Values estimated by a neural network for known or invented materials (not simulated directly).

AgZn on Si(001), with segregated O by ML-r2SCAN -> interface energy 0.2 J/m²
SmOF (R-3m), Mg on Sm's site by ML-r2SCAN with HSE06 band edges (remark: further charges may be stable; 4f levels left out) -> transition level above valence band (0/-1) 1.4 eV
LaCuS2 (Pnma), (111) surface, from the bulk band edges by ML-HSE06 -> ionization energy 5.5 eV
AgMg deposited on a-SiO₂ by ML-r2SCAN (remark: a learned potential made the glass) -> unrelaxed work of separation 1.1 J/m²
SrHfCuP₂RuO₁₂ (#82) by ML-HSE06 -> predicted band gap 2.0 eV
HfPdSn (110) (F-43m) on Ge (110) (Fd-3m) by ML-r2SCAN+rVV10 with HSE06 band edges -> valence offset (film less substrate) -0.2 eV
Zr₅Tl₃(105) slab (#140) by ML-r2SCAN -> surface energy 1.5 J/m²
a-Hf₀.₄₇Al₀.₄₅La₀.₀₈O₁.₇₃ by ML-r2SCAN+rVV10 (remark: a learned potential made the glass) -> formation energy -3.5 eV/atom
CaPb deposited on a-HfO₂ by ML-r2SCAN (remark: a learned potential made the glass; this method failed a lab check) -> effective work function 3.3 eV
SrHf20Mn6N27 (C2/m), neutral N vacancy, N-rich by ML-r2SCAN -> formation energy 1.6 eV
β-Al₀.₇₅In₀.₅Ga₀.₇₅O₃/β-(AlₓGa₁₋ₓ)₂O₃ (x = 0.125) (substrate: β-In₀.₂₅Ga₁.₇₅O₃(010)) by an ML model of a dielectric-dependent hybrid with spin–orbit coupling (remark: this method failed a lab check) -> hole barrier from the first layer into the second 0.0 eV
M′-fergusonite-type YTaO₄ (010)–Zn (0001) interface by ML-r2SCAN+rVV10 with HSE06 band edges -> electron barrier 1.0 eV
Cr/6H-SiC (0001) metal-semiconductor junction by ML-r2SCAN -> interface energy 2.3 J/m²
RhSn₂/diamond (110) metal-semiconductor junction by ML-r2SCAN with HSE06 band edges (remark: this method failed a lab check) -> electron barrier 4.2 eV
C₉H₁₁ClCu₂O₁₀ (#63) by ML-r2SCAN+rVV10 -> predicted band gap 1.5 eV
Ca2TaNb2InP2O16 (P-1) by ML-HSE06 -> electronic permittivity 3.6
a-Hf₀.₆Zr₀.₄O₂ on a 1L MoTe₂ substrate by ML-r2SCAN with hybrid band edges (remark: a learned potential made the glass; this method failed a lab check) -> electron barrier 1.5 eV
P63/mmc Zr(10-10) on Fd-3m LiZn(110) by ML-r2SCAN+rVV10 (remark: this method failed a lab check) -> work of separation 2.5 J/m²
InW₃Re₃S₈ (#146) by ML-r2SCAN -> hole mass 2.5 m_e
Tm₂BeSi₃ (#69) by ML-PBEsol -> bulk modulus 106 GPa
MnTiSiO₅ (#15), at 300 K by ML-r2SCAN+U -> isotopically pure lattice thermal conductivity 3.0 W/(m K)
NaCaB₅O₉ (#14), bromine substituting for oxygen by ML-r2SCAN with HSE06 band edges (remark: further charges may be stable) -> transition level above valence band (+1/0) 4.9 eV
BaZn₂P₂(0001) slab (#164) by ML-r2SCAN -> ionization energy 4.6 eV
TiO₂ (110) (brookite type)–K (110) interface by ML-r2SCAN+rVV10 (remark: this method failed a lab check) -> work of separation 1.2 J/m²
Ba2Sr4Mn3O12 (P6522) by ML-r2SCAN+U -> hole mass 9 m_e
ZrSiTe/1L PtS₂ junction by ML-r2SCAN+rVV10 -> unrelaxed work of separation 0.3 J/m²
Fe2P-type Pd₂Si (11−21)–Pd (111) interface by ML-r2SCAN+rVV10 (remark: this method failed a lab check) -> work of separation 3.6 J/m²
fcc Pd, dilute Zr solute by ML-r2SCAN -> heat of solution from its element -3.7 eV
Ti₃O₃N₂ (#63), vanadium substituting for titanium by an ML model of the study of a defect (r2SCAN, against HSE06's band edges) (remark: further charges may be stable) -> defect's formation energy in mid-gap, under the growth that favours it 0.6 eV
ZrSi₂ (021) (Cmcm)/SnNb₂O₆ (001) (C2/c) interface by ML-r2SCAN+rVV10 (remark: this method failed a lab check) -> work of separation 1.2 J/m²
Sr₃Ga₃Si₂SbO₁₄(10-10) slab (#150) by ML-r2SCAN -> ionization energy 6.2 eV
CsRbBiRhF₁₀ (#1) by ML-r2SCAN -> formation energy -2.3 eV per atom